Estimated by a model fitted to DFT

According to ML-estimated HSE06, Ga on C's site next to vanadium (V, which isn't a vacancy) on C's site in 3C-SiC [F-43m] has an E_bind (EF at midgap, isolated defects minus complex) of 0.71 eV.
According to ML-predicted HSE06, the V_S-Cl_i pair in bulk 2H-WS2 has a pair binding energy at total charge 0 of 1.89 eV.
At the surrogate HSE06 level, the Fe_Zn-Si_Zn pair in wurtzite ZnO [P63mc] shows a reaction energy gain for Fe_Zn(+1) + Si_Zn(+2) → Fe_Zn–Si_Zn(+3) of -0.9 eV.
According to estimated HSE06, a complex of substitutional Al on the Hf sublattice and Ni in place of one Hf atom in monoclinic HfO2 (remark: shallow levels aren't counted) has a E(-2/-3) − E_VBM of 1.99 eV.
According to surrogate HSE06, S migration by the interstitial mechanism in YF3 [Pnma] (orthorhombic, charge +2) has an energy barrier for diffusion (excluding formation) of 1.28 eV.
At the ML-HSE06 level, substitutional Sn on the Ca sublattice next to an extra, interstitial H atom in fluorite CaF2 (remark: shallow levels aren't counted) shows a ε(+1/-1) − E_V of 6.39 eV.
At the ML-HSE06 level, Re on Zr's site next to a vacancy of Zr in HfZrO4 [Pc] (an ordered alloy) shows a binding energy (attraction positive) for Re_Zr(+1) + v_Zr(-4) → Re_Zr–v_Zr(-3) of 0.85 eV.
According to ML-predicted r2SCAN, Ge_i carrying total charge +4 in ZrSiO4 (zircon-type) has a migration energy of 1.05 eV.
At the surrogate HSE06 level, Sr on W's site next to interstitial H in 2H-WSe2 (remark: shallow levels aren't counted) shows an energy of the +1/0 transition above the valence band top of 0.17 eV.
At the estimated HSE06 level, cadmium at a silicon site next to gallium on the silicon site in β-Si3N4 [P63/m] (remark: shallow levels aren't counted) shows a transition level for -1/-2 relative to the VBM of 1.44 eV.
At the estimated HSE06 level, diffusing Sn interstitials [0] in zinc-blende ZnTe shows a migration barrier of 0.7 eV.
At the surrogate HSE06 level, interstitial N as a nearest neighbour of one Cu atom in an interstitial position in wurtzite BeO (remark: shallow levels aren't counted) shows a +3/+2 level, VBM-referenced of 0.71 eV.
According to estimated HSE06, a complex of the Co interstitial and one Ti atom in place of a host Sn atom at nearest-neighbour separation in rutile SnO2 has a neutral complex dissociation energy of 0.29 eV.
At the ML-estimated r2SCAN level, vacancy-mediated tellurium diffusion in Ga2O3 [C2/m] (β-phase, on O's site, paired with a vacancy of O, charge +2) shows a migration enthalpy of 2.8 eV.
At the ML-predicted HSE06 level, the B_C-Sb_C complex in C [Fd-3m] (remark: shallow levels aren't counted) shows a position of the +1/0 level above the VBM of 0.67 eV.
According to ML-predicted HSE06, the Pd_Si-Sb_Si complex in diamond cubic Si (remark: shallow levels aren't counted) has a transition level above valence band (0/-1) of 1.01 eV.